All results below come from a machine-learned surrogate that estimates what the named method would give; none is a calculation or measurement. Some random noise has been added.

Method: ML-predicted hybrid DFT (HSE06); property: total complex binding energy (summed formation energies of the neutral constituents minus that of the neutral cluster); structure: a vacancy with three Se and one N on neighbouring lattice sites in germanium; value: about 8.4 eV.
Estimated sequential binding energy (energy with which the preformed neutral cluster holds one further neutral interstitial) for a single O interstitial attached to the SiV cluster in diamond-cubic Ge (Fd-3m) (ML-predicted hybrid DFT (HSE06)): 2.6 eV.
In ML-predicted hybrid DFT (HSE06), the E_b (neutral defects, energy released on pairing) associated with Ga on Si's site next to In on Ge's site in zinc-blende SiGe (F-43m, an ordered alloy) is about 0.5 eV.
System: Cl_i–Re_Si in diamond cubic Si (No. 227); functional: ML-predicted hybrid DFT (HSE06); association energy for neutral pair from neutral constituents (positive means attraction): 1.4 eV.
Using ML-predicted hybrid DFT (HSE06), we find that the interstitial binding energy (relative to the existing neutral cluster and a distant neutral interstitial, positive if bound) for the complex formed when an extra Pt atom between lattice sites joins a vacancy whose nearest neighbours include three Be in diamond-cubic Ge (Fd-3m, #227) is 3.86 eV.
At the ML-predicted hybrid DFT (HSE06) level, the binding energy of the complex for neutral defects (energy released on pairing) for the ruthenium-arsenic pair (Ru_i–As_Si) in zinc-blende Si0.5Ge0.5 (atomically ordered alloy) is 0.3 eV.
If ML-predicted hybrid DFT (HSE06) is used for the bismuth–bismuth complex (Bi_Ge–Bi_Ge) in Ge, the resulting complex binding energy for neutral defects (isolated defects minus complex) is 0.51 eV.
The ML-predicted hybrid DFT (HSE06) number for the binding energy (positive if they attract) (between neutral defects) of Cu on Ge's site next to Si on Ge's site in diamond-cubic Ge (Fd-3m) is about 0.0 eV.
With the ML-predicted hybrid DFT (HSE06) functional, the binding energy (neutral pair from neutral constituents, positive if bound) for a complex of a copper substitutional on silicon and a zirconium substitutional on silicon (Cu_Si–Zr_Si) in zinc-blende SiGe (F-43m, long-range-ordered alloy) works out to 1.05 eV.
The value we adopt for the ML-predicted hybrid DFT (HSE06) pair binding energy (positive = bound) for neutral defects of the S-Re pair (S_Si–Re_Si) in zinc-blende Si0.5Ge0.5 (alloy in an ordered configuration) is 1.4 eV.
For Ru on Si's site next to Sb on Ge's site in zinc-blende SiGe (F-43m, an ordered alloy), ML-predicted hybrid DFT (HSE06) gives the binding energy of the complex (energy released on pairing) for neutral defects as 1.6 eV.
